amorphous Al41Hf28Zr22Ti9 oxide / ML-r2SCAN+rVV10 (remark: a learned potential made the glass) / Young's modulus 145 GPa
cubic SrTiO₃(110) covered by trigonal TiSe₂(0001) / ML-r2SCAN+rVV10 (remark: this method failed a lab check) / work of separation 0.33 J/m²
Cu(001)–α-silicon nitride-structured Si₃N₄(101̄0) interface / ML-r2SCAN+rVV10 with HSE06 band edges / electron barrier 4.03 eV
Y₂Si₂Te(001) slab [I4₁/amd] / ML-DFT (r2SCAN) / surface energy 0.35 J/m²
BaHfSi₃O₉ [P6̄c2], K_Ba / ML-r2SCAN with HSE06 band edges (remark: further charges may be stable) / transition level above valence band (0/-1) 1.34 eV
Sc₇HfMo₁₂O₄₈ [P1] / ML-DFT (r2SCAN) / estimated band gap 0.00 eV
Bi8IrO15 [P21] / ML-DFT (r2SCAN) / bulk modulus 49.5 GPa
Mg₂CdZnSe₄(102) slab [I4̄2m] / ML-r2SCAN+rVV10 / ionization potential 6.22 eV
Ca₆La₁₄AlIn₃ [P4/mmm] / ML-r2SCAN, quasi-harmonic to first order / mean linear thermal expansion at 300 K by r2SCAN 13.2 10⁻⁶/K
DyTmS₃ [Pnma] / ML-DFT (r2SCAN) (remark: 4f levels left out) / estimated band gap 1.80 eV
Au₃In/ZnO(0001̄) / ML-DFT (r2SCAN) / interface energy 0.57 J/m²
ScMn₄ [I4/mmm] / ML-DFT (r2SCAN) / energy of formation -0.03 eV per atom